Machine-learning estimates for possibly hypothetical materials (not simulated directly)

[ML-r²SCAN+rVV10] GeAsH in P3m1: bulk modulus K = 26.4 GPa
[ML-r2SCAN] O14Pr2RhSr2Ta3 in P-1, no. 2: bulk modulus K = 169 GPa